crystal  symmetry  case  functional  result
rhombohedral scandium(III) telluride  R-3  (2-1-16) surface  ML-r2SCAN meta-GGA  H adsorption energy (r2SCAN) 0.65 eV
monoclinic GaNb8Ge7As8  Cm  (001) surface  an ML model of the study of adsorption in HSE06 (starting from r2SCAN's structures)  E_ads of NH (HSE06) 0.43 eV
tetragonal Mn3NiP3Pd12  P4  (001) surface  an ML model of the study of adsorption in HSE06+D4 (starting from r2SCAN's structures)  H2O adsorption energy (HSE06+D4) -0.56 eV
monoclinic C3H5KO4  P2_1/c  (10-2) surface  ML-r2SCAN meta-GGA  O adsorption energy (r2SCAN) 2.65 eV
monoclinic SnGeS3  P2_1/c  (010) surface  ML-RPBE  CO adsorption energy (RPBE) -0.03 eV
CoSn2O5  Cmcm  (023) surface  an ML model of the study of adsorption in HSE06+D4 (starting from r2SCAN's structures)  H2O adsorption energy (HSE06+D4) -1.00 eV
orthorhombic InScS3  Cmc2_1  (010) surface  ML-RPBE  DFT-RPBE adsorption energy E_ads of H 1.41 eV
monoclinic Mo2YN3  P2_1/c  (100) surface  an ML model of the study of adsorption in HSE06 (starting from r2SCAN's structures)  E_ads of CO (HSE06) -1.38 eV
tetragonal InNi9Si2  P4/mmm  (001) surface  ML-RPBE  DFT-RPBE adsorption energy E_ads of H -0.52 eV
cubic Pt2Ti4N  Fd-3m  (310) surface  an ML model of the study of adsorption in HSE06 (starting from r2SCAN's structures)  adsorption energy E_ads of H at the HSE06 level -1.09 eV
chalcopyrite MgSiSb2  -  (110) surface  an ML model of the study of adsorption in HSE06+D4 (starting from r2SCAN's structures)  energy of adsorption of sulfur from D4-corrected HSE06 -0.82 eV
cubic Ga3Ni2Ge  Fd-3m  (100) surface  ML-RPBE  OH adsorption energy (RPBE) -0.08 eV
hexagonal Ti2NaTe2Se  P6_3/mmc  (0001) surface  an ML model of the study of adsorption in HSE06 (starting from r2SCAN+D4's structures)  adsorption energy E_ads of H at the HSE06 level 0.42 eV
ScZrAl2  P4/mmm  (103) surface  ML-RPBE  OH adsorption energy (RPBE) -1.93 eV
Co3Sn5Ge  C2/m  (100) surface  ML-RPBE  DFT-RPBE adsorption energy E_ads of H 0.05 eV
monoclinic iron diselenide  P2_1/c  (100) surface  an ML model of the study of adsorption in HSE06+D4 (starting from r2SCAN's structures)  energy of adsorption of oxygen from D4-corrected HSE06 1.64 eV